{"formula": "PdGa–Si(111) interface", "xc": "ML-r2SCAN with HSE06 band edges", "remark": "this method failed a lab check", "electron barrier [eV]": 0.66}
{"formula": "F solute in Ta at 400 K", "xc": "ML-DFT (r2SCAN)", "free energy of segregation to grain boundaries [eV]": -1.49}
{"formula": "Ag2BiV3S6", "sg": "P-62m", "case": "(10-11) surface", "xc": "ML-RPBE", "surface energy [J/m2]": 0.46}
{"formula": "non-crystalline Hf0.48Zr0.29Nb0.23O2.115", "xc": "ML-DFT (r2SCAN)", "remark": "a learned potential made the glass", "static dielectric constant": 21.4}
{"formula": "Ru(10-10)–1L-PtSe2 interface", "xc": "ML-r2SCAN+rVV10 with HSE06 band edges", "remark": "this method failed a lab check", "electron barrier [eV]": 1.32}
{"formula": "Hf3AlV3In2C3", "sg": "Fmm2", "xc": "ML-DFT (r2SCAN)", "plasma frequency [eV]": 2.46}
{"formula": "ZnMg2SeS2", "sg": "Cmc2_1", "xc": "ML-r2SCAN+rVV10", "mean lattice thermal conductivity with one isotope of each element at 300 K by the Boltzmann equation in r2SCAN [W/(m K)]": 11.8}
{"formula": "ScRe2–Ge(110) interface", "xc": "ML-r2SCAN with HSE06 band edges", "remark": "this method failed a lab check", "electron barrier [eV]": 0.45}
{"formula": "In5O4(O2)", "sg": "C2/m", "xc": "ML-HSEsol", "energy of formation [eV/atom]": -1.49}
{"formula": "In0.1875Al0.5625Ga0.25Sb/Al0.3125Ga0.6875Sb on GaP0.0625Sb0.9375(001)", "xc": "ML-HSE06 + SOC", "remark": "this method failed a lab check", "electron barrier from the first layer into the second [eV]": -0.10}
{"formula": "Cd2SbAs2Br", "sg": "C2/c", "xc": "ML-r2SCAN+rVV10", "energy of formation [eV/atom]": -0.34}
{"formula": "interface of La0.5Y0.5Al0.75Sc0.25O3 with SrZrO3, strained to SrTiO3 (001)", "xc": "an ML model of a dielectric-dependent hybrid + SOC", "remark": "this method failed a lab check", "hole barrier from the first layer into the second [eV]": 0.35}